## YAg$_{3}$Sb$_{2}$ in P2/c
ML-r2SCAN+rVV10 results
net spin moment: 0.00 μB/atom

## Mg$_{4}$Zn$_{3}$O$_{7}$ in P6$_{3}$
ML-r2SCAN+rVV10 and r2SCAN results
k²_max (thickness-shear mode): 14 %

## C$_{10}$H$_{8}$Br$_{2}$N$_{2}$Zn in C2/c
ML-r2SCAN+rVV10 results
predicted smallest direct gap: 3.0 eV

## Tl$_{3}$CaNi$_{2}$F$_{9}$ in P$\bar{3}$m1
ML-r2SCAN shifted to the HSE06 gap results
n(589 nm): 1.8

## Ba$_{2}$MnF$_{7}$ in Cc
ML-r2SCAN+U results
ρ: 5.0 g/cc

## C$_{12}$H$_{16}$BN$_{6}$NaS$_{3}$ in P$\bar{1}$
ML-r2SCAN+rVV10 results
Debye temperature (Θ$_{D}$): 301 K

## Ni(001)/MgWO$_{4}$($\bar{1}$11)
ML-r2SCAN+rVV10 results
remark: this method failed a lab check
wetting angle θ: 124 °

## TaGaFe$_{2}$Re$_{3}$Ru in Cm
ML-r2SCAN results
volume scaling exponent of the magnetic moment: 1.7